{"formula": "PdAs2S6", "sg": "C2/c, No. 15", "case": "300 K", "xc": "ML-r2SCAN", "thermal diffusivity α (lattice only) [mm²/s]": 1.26}
{"formula": "NiPbHgO2I2", "sg": "Cm, No. 8", "xc": "ML-HSE06", "predicted SOC-corrected minimum direct gap [eV]": 2.37}
{"formula": "Fr2LiSbS4", "sg": "I-42m, No. 121", "xc": "ML-r2SCAN+rVV10", "CB1–CB2 separation [eV]": 1.55}
{"formula": "Ta2Ni5Ir2Se (tantalum nickel iridium selenide)", "sg": "I4/mmm, No. 139", "xc": "ML-r2SCAN+rVV10", "average volume per atom [Å³ per atom]": 13.7}
{"formula": "InSb3Se6", "sg": "P21/m, No. 11", "xc": "ML-r2SCAN+rVV10 shifted to the HSE06 gap", "threshold energy for direct absorption of 10 per micrometer [eV]": 1.86}
{"formula": "Tl2ZnTe2 (thallium zinc telluride)", "sg": "Ibam, No. 72", "xc": "ML-r2SCAN+rVV10 shifted to the HSE06 gap", "predicted absorption onset relative to the band gap [eV]": 0.281}
{"formula": "Nb3CuS3 (niobium copper sulfide)", "sg": "P21/m, No. 11", "xc": "ML-r2SCAN", "T_Debye [K]": 379}
{"formula": "Ti2NbFeGe3Ru2O18", "sg": "Pmn21", "xc": "ML-r2SCAN", "band center of the strongest IR absorption [cm-1]": 403}
{"formula": "Tl3InSe4 (thallium indium selenide)", "sg": "I-42m, No. 121", "case": "300 K", "xc": "ML-r2SCAN", "wavenumber below which vibrational modes carry 90% of the heat current [cm-1]": 102}
{"formula": "AgGa6Zn", "sg": "P4/mmm", "xc": "ML-r2SCAN", "ε″ (interband, 1.5 eV)": 43.1}
{"formula": "BiMgSe2Cl", "sg": "Pnma, No. 62", "case": "300 K", "xc": "ML-r2SCAN", "median mean free path Λ of thermal energy carriers [nm]": 14.4}
{"formula": "SrSi2Pt", "sg": "P4/mmm", "xc": "ML-r2SCAN", "volumetric mass density [g/cm^3]": 6.89}